Machine-learning estimates, not calculations

ML-HSE06 run on β-Ga2O3, single Ni atom replacing Ga adjacent to substitutional Zn on the Ga site finished: charge-neutral pair binding energy = 0.65 eV